These calculated values have been blurred a little, so none is exact.

For migration of the Pt_Nb–V_Nb pair in cubic Nb (Im-3m, cubic, bcc), we find the approximate r2SCAN activation energy of diffusion to be 4.44 eV.
In the approximate r2SCAN description of migration of the Al_Pt–V_Pt pair in cubic Pt (Fm-3m, cubic, fcc), the activation energy of diffusion is about 1.6 eV.
The activation energy of diffusion that approximate r2SCAN assigns to Pt migration by the vacancy mechanism in Rh (Fm-3m, fcc, on Rh's site, paired with a vacancy of Rh) is about 3.16 eV.
For migration of the Si_Cu–V_Cu pair in cubic Cu (Fm-3m, cubic, fcc), the activation energy of diffusion at the approximate r2SCAN level of theory is 1.8 eV.
With the approximate r2SCAN functional, the activation energy of diffusion for migration of the Ga_Co–V_Co pair in hexagonal Co (P6_3/mmc, hexagonal, hcp) works out to about 2.9 eV.
For the activation energy of diffusion for migration of the Ga_Nb–V_Nb pair in cubic Nb (Im-3m, cubic, bcc), the approximate r2SCAN value is about 2.8 eV.
With the approximate r2SCAN functional, the activation energy of diffusion for Ge migration by the vacancy mechanism in Ta (Im-3m, bcc, on Ta's site, paired with a vacancy of Ta) works out to about 3.2 eV.
The approximate r2SCAN data give the activation energy of diffusion for migration of the Ni_Ti–V_Ti pair in hexagonal Ti (P6_3/mmc, hexagonal, hcp) as about 3.16 eV.
In this work, the activation energy of diffusion for migration of the Ru_Ta–V_Ta pair in cubic Ta (Im-3m, cubic, bcc) at the approximate r2SCAN level is about 4.7 eV.
Next is migration of the Nb_Ru–V_Ru pair in hexagonal Ru (P6_3/mmc, hexagonal, hcp), where approximate r2SCAN puts the activation energy of diffusion at about 5.1 eV.
We report the approximate r2SCAN activation energy of diffusion for migration of the W_Ti–V_Ti pair in hexagonal Ti (P6_3/mmc, hexagonal, hcp) as about 3.49 eV.
Approximate r2SCAN | migration of the Ti_Ta–V_Ta pair in cubic Ta (Im-3m, cubic, bcc) | activation energy of diffusion | about 3.90 eV
With approximate r2SCAN, the activation energy of diffusion for Au migration by the vacancy mechanism in Mo (Im-3m, bcc, on Mo's site, paired with a vacancy of Mo) is about 4.0 eV.
For migration of the Pt_Rh–V_Rh pair in cubic Rh (Fm-3m, cubic, fcc), the activation energy of diffusion at the approximate r2SCAN level of theory is about 3.4 eV.
Evaluating the activation energy of diffusion for migration of the Mn_Au–V_Au pair in cubic Au (Fm-3m, cubic, fcc) with approximate r2SCAN gives about 1.42 eV.
